Estimates from a network trained on simulations for materials that may not exist (not calculations).

| compound | theory | remark | tensile modulus [GPa] |
|---|---|---|---|
| amorphous Ga36Ge27Sn24In13 oxide | ML-r2SCAN+rVV10 | a learned potential made the glass | 105 |
| Zr₇₀Pt₂₁W₉ metallic glass | ML-r²SCAN | a learned potential made the glass; the modulus is about 15% above a fully relaxed glass's | 83 |
| amorphous C57H38Si5 at 2.087 g/cm³ | ML-r2SCAN+rVV10 | a learned potential made the glass | 164 |
| a-Ga₂O₃-TiO₂ (molar ratio 57.5:42.5) | ML-r2SCAN+rVV10 | a learned potential made the glass | 112 |
| a-W₅₂Si₃₈P₁₀ | ML-r²SCAN | a learned potential made the glass; the modulus is about 15% above a fully relaxed glass's | 212 |
| a-Zr₅₉Si₄₁ | ML-r²SCAN | a learned potential made the glass; the modulus is about 15% above a fully relaxed glass's | 138 |
| amorphous Si48La30Ti16Ni6 oxide | ML-r2SCAN+rVV10 | a learned potential made the glass | 78 |
| Ca₆₇Zr₂₅La₈ metallic glass | ML-r²SCAN | a learned potential made the glass; the modulus is about 15% above a fully relaxed glass's | 21 |
| a-Se₅₆Ge₂₈As₁₆ | ML-r2SCAN+rVV10 | a learned potential made the glass | 19 |
| a-Si₅₇S₂₈Sb₁₅ | ML-r2SCAN+rVV10 | a learned potential made the glass | 53 |
| a-B₈N₁₁Si₈₁ (density 2.330 g/cm³) | ML-r2SCAN+rVV10 | a learned potential made the glass | 123 |
| amorphous La₂O₃-doped ZrO₂ (10.5 mol% La₂O₃) | ML-r2SCAN+rVV10 | a learned potential made the glass | 125 |
| a-Nb₃₉Se₃₉Ga₂₂ | ML-r2SCAN+rVV10 | a learned potential made the glass | 74 |
| a-SiO₂-La₂O₃-Al₂O₃ (molar ratio 82.4:13.5:4.1) | ML-r2SCAN+rVV10 | a learned potential made the glass | 69 |
| amorphous Zr61Hf39 oxynitride with 35% N | ML-r2SCAN+rVV10 | a learned potential made the glass | 154 |
| a-HfO₂-Y₂O₃-ZrO₂-Al₂O₃ (molar ratio 52.2:20.5:23.6:3.7) | ML-r2SCAN+rVV10 | a learned potential made the glass | 135 |